Machine-learning estimates, not calculations

According to ML-predicted r2SCAN+rVV10, the YCu5 (10-10) [P6/mmm]/Sb2TeSe2 (0001) [R3m] interface (remark: this method failed a lab check: work of separation) has a work of interfacial separation of 1.7 J m⁻².
At the ML-predicted r2SCAN+rVV10 level, the LaAsTe (001) [Pnma]/Ge (110) [Fd-3m] interface shows a work of interfacial separation of 1.02 J m⁻².